Rb₆AlSb₃ [P2₁/m]
functional: ML-r2SCAN+rVV10
mean lattice thermal conductivity with one isotope of each element at 300 K by the Boltzmann equation in r2SCAN: 0.42 W/(m K)

YBiMo₂O₆ [C222₁], temperature: 300
functional: ML-r2SCAN
mean lattice thermal conductivity with one isotope of each element at 300 K by the Boltzmann equation in r2SCAN: 3.17 W/(m K)

Mg₂SiSe₄ [I-4], at 300 K
functional: ML-r2SCAN+rVV10
isotopically pure lattice thermal conductivity: 5.7 W/(m K)

CuAu2F8 [P4/mcc], at 300 K
functional: ML-r2SCAN
isotopically pure lattice thermal conductivity: 1.58 W/(m K)

Rb₄CeY₃Te₈ [R-3m], at 300 K
functional: ML-r2SCAN
isotopically pure lattice thermal conductivity: 2.08 W/(m K)

K₄Zn₇Sn₆As₁₀ [R3m]
functional: ML-r2SCAN
mean lattice thermal conductivity with one isotope of each element at 300 K by the Boltzmann equation in r2SCAN: 1.24 W/(m K)

SrCa₂(PO₄)₂ [R-3]
functional: ML-r2SCAN
mean lattice thermal conductivity with one isotope of each element at 300 K by the Boltzmann equation in r2SCAN: 1.64 W/(m K)

PoSe₂ [P-3m1], temperature: 300
functional: ML-r2SCAN+rVV10
mean lattice thermal conductivity with one isotope of each element at 300 K by the Boltzmann equation in r2SCAN: 3.9 W/(m K)